A fitted model's guesses for materials that may not exist (not calculations).

According to an ML model of the study of adsorption in HSE06 (starting from r2SCAN's structures), the (100) face of monoclinic Al$_{2}$Si$_{2}$O$_{7}$ (No. 14) has a DFT-HSE06 adsorption energy of atomic fluorine of 2.1 eV.
According to ML-RPBE, the (001) surface of La4Al3 (I4/mmm) has an E$_{ads}$(H) from RPBE of -0.5 eV.
According to ML-RPBE, the (110) face of cubic YBa$_{2}$ (No. 227) has an E$_{ads}$(O) from RPBE of -2.9 eV.
At the ML-RPBE level, the (110) face of cubic Ta$_{3}$PtGa$_{2}$C (No. 227) shows an E$_{ads}$(H) from RPBE of -0.9 eV.
According to ML-DFT (r2SCAN), the (100) face of tetragonal ZnIn$_{2}$SnN$_{4}$ (No. 82) has a ΔE_F* (r2SCAN) of -1.0 eV.
According to ML-RPBE, the (112) face of tetragonal YRuGaSb$_{3}$ (No. 129) has an E$_{ads}$(H) from RPBE of -0.3 eV.
At the ML model of the study of adsorption in HSE06 (starting from r2SCAN+rVV10's structures) level, the (001) face of orthorhombic Zr$_{2}$Al$_{3}$ (No. 65) shows a DFT-HSE06 adsorption energy of atomic oxygen of -2.0 eV.
According to ML-RPBE, the (11-20) surface of MgHgS2 (R3m) has an E$_{ads}$(H) from RPBE of 0.9 eV.
According to ML-RPBE, the (100) face of monoclinic Zr$_{2}$Ti$_{2}$Pd$_{2}$Sn$_{5}$ (No. 10) has an E$_{ads}$(H) from RPBE of -0.3 eV.
According to ML-DFT (r2SCAN), the (102) face of orthorhombic Hf$_{2}$GeSi$_{3}$ (No. 38) has a *CO adsorption energy ΔE from r2SCAN of -1.4 eV.
At the ML model of the study of adsorption in HSE06 (starting from r2SCAN's structures) level, the (010) face of monoclinic La$_{3}$RhAu$_{2}$ (No. 12) shows a DFT-HSE06 adsorption energy of atomic oxygen of -2.1 eV.
According to ML-DFT (r2SCAN), the (001) face of tetragonal LaTiNbGe$_{2}$ (No. 119) has a ΔE_H* (r2SCAN) of -0.6 eV.
At the ML model of the study of adsorption in HSE06 (starting from r2SCAN's structures) level, the (100) face of tetragonal Sr$_{4}$CaNi$_{19}$P$_{10}$ (No. 140) shows a COOH adsorption energy (HSE06) of -2.0 eV.
At the ML-RPBE level, the (010) face of monoclinic Na$_{3}$GeS$_{3}$ (No. 14) shows an E$_{ads}$(H) from RPBE of 1.1 eV.
According to ML-RPBE, the (10$\bar{1}$0) face of hexagonal YFe$_{6}$As$_{4}$ (No. 187) has an E$_{ads}$(N) from RPBE of -0.5 eV.
At the ML model of the study of adsorption in HSE06+D4 (starting from r2SCAN's structures) level, the (100) face of monoclinic Lu$_{2}$ReBi$_{2}$ (No. 12) shows a H* adsorption energy ΔE$_{ads}$ (hybrid DFT, HSE06+D4) of -0.5 eV.
At the ML-RPBE level, the (110) face of cubic ScPd (No. 221) shows an E$_{ads}$(H) from RPBE of -0.5 eV.
According to an ML model of the study of adsorption in HSE06 (starting from r2SCAN's structures), the (110) surface of LiIr3 (I4/mmm) has a DFT-HSE06 adsorption energy of atomic sulfur of -2.6 eV.
According to an ML model of the study of adsorption in HSE06+D4 (starting from r2SCAN's structures), the (010) face of orthorhombic CeNi$_{12}$B$_{6}$ (No. 36) has a HCOO adsorption energy (HSE06+D4) of -2.9 eV.
According to an ML model of the study of adsorption in HSE06+D4 (starting from r2SCAN+rVV10's structures), the (010) face of orthorhombic Ag$_{2}$MgSiS$_{4}$ (No. 31) has a S* adsorption energy ΔE$_{ads}$ (hybrid DFT, HSE06+D4) of 1.1 eV.
According to an ML model of the study of adsorption in HSE06+D4 (starting from r2SCAN's structures), the (100) surface of Ti6TeSe3 (Pbcm) has an O* adsorption energy ΔE$_{ads}$ (hybrid DFT, HSE06+D4) of -3.2 eV.
At the ML-DFT (r2SCAN) level, the (010) surface of Pd2Ag3 (Immm) shows a ΔE_O* (r2SCAN) of 1.9 eV.
According to ML-RPBE, the (10$\bar{1}$2) face of trigonal Zr$_{2}$TcC$_{3}$ (No. 164) has an E$_{ads}$(H) from RPBE of -0.3 eV.
According to an ML model of the study of adsorption in HSE06+D4 (starting from r2SCAN's structures), the (11$\bar{2}$0) face of rhombohedral Mo$_{3}$Se$_{3}$Cl (No. 148) has a CO adsorption energy (HSE06+D4) of -1.2 eV.
At the ML model of the study of adsorption in HSE06+D4 (starting from r2SCAN+rVV10's structures) level, the (110) surface of In7GaP8 (F-43m) shows a CO adsorption energy (HSE06+D4) of -0.5 eV.
At the ML model of the study of adsorption in HSE06+D4 (starting from r2SCAN's structures) level, the (102) surface of CaPtN (P42/mmc) shows a Cl* adsorption energy ΔE$_{ads}$ (hybrid DFT, HSE06+D4) of -2.1 eV.
According to ML-RPBE, the (0001) face of rhombohedral Mg$_{3}$Te$_{5}$Pt$_{3}$ (No. 166) has a DFT-RPBE OH adsorption energy of 0.4 eV.
According to an ML model of the study of adsorption in HSE06+D4 (starting from r2SCAN's structures), the (121) surface of RhIr4 (Immm) has a F* adsorption energy ΔE$_{ads}$ (hybrid DFT, HSE06+D4) of 0.2 eV.
At the ML model of the study of adsorption in HSE06 (starting from r2SCAN's structures) level, the (0001) face of rhombohedral Si$_{4}$S$_{3}$ (No. 166) shows an OH adsorption energy (HSE06) of 1.1 eV.
At the ML-RPBE level, the (211) face of tetragonal Mg$_{2}$Rh$_{5}$SnB$_{2}$ (No. 127) shows an E$_{ads}$(H) from RPBE of -0.6 eV.
According to an ML model of the study of adsorption in HSE06 (starting from r2SCAN+rVV10's structures), the (011) surface of MnSrSi2 (Fdd2) has a DFT-HSE06 adsorption energy of atomic hydrogen of -0.6 eV.
According to ML-RPBE, the (10-11) surface of Mo3Ti3Si2 (R32) has a DFT-RPBE CH$_{3}$ adsorption energy of 0.0 eV.